# Approximate values from a learned model for possibly hypothetical materials (not simulated directly)

Task: estimate the ML-r2SCAN+rVV10 result for Ni(001) on CoSi(001) (FeSi structure) (remark: this method failed a lab check).
Answer: contact angle 63 degrees

Task: estimate the ML-r2SCAN+rVV10 result for an Al3Sc(111)/baddeleyite-structured HfO2(111) stack (remark: this method failed a lab check).
Answer: contact angle 104 degrees

Q: What does ML-r2SCAN+rVV10 give for a Rh(111)/NaTaO3(120) stack (remark: this method failed a lab check)?
A: The contact angle is 128 degrees.

Q: What does ML-r2SCAN+rVV10 give for V(110) on SrHfO3(001) (orthorhombic perovskite structure) (remark: this method failed a lab check)?
A: The contact angle is 101 degrees.

Q: What does ML-r2SCAN+rVV10 give for an Ir(111)/NaTaO3(001) stack (remark: this method failed a lab check)?
A: The contact angle is 130 degrees.

Task: estimate the ML-r2SCAN+rVV10 result for a CuAu(101)/rutile-structured SiO2(110) stack (remark: this method failed a lab check).
Answer: contact angle 117 degrees

Q: What does ML-r2SCAN+rVV10 give for a CoAl(110)/CaF2(111) stack (remark: this method failed a lab check)?
A: The contact angle is 148 degrees.

Q: What does ML-r2SCAN+rVV10 give for Ir(001) on IrO2(101) (rutile structure) (remark: this method failed a lab check)?
A: The contact angle is 92 degrees.

Q: What does ML-r2SCAN+rVV10 give for a Hf(0001)/Sb2O3(100) stack (remark: this method failed a lab check)?
A: The contact angle is 110 degrees.

Q: What does ML-r2SCAN+rVV10 give for a Cr(110)/Hf-terminated SrHfO3(010) stack (remark: this method failed a lab check)?
A: The contact angle is 116 degrees.

Task: estimate the ML-r2SCAN+rVV10 result for an AgMg(110)/β-silicon nitride-structured Si3N4(10−10) stack (remark: this method failed a lab check).
Answer: contact angle 23 degrees

Q: What does ML-r2SCAN+rVV10 give for a Ni(001)/MoSi2(001) stack (remark: this method failed a lab check)?
A: The contact angle is 51 degrees.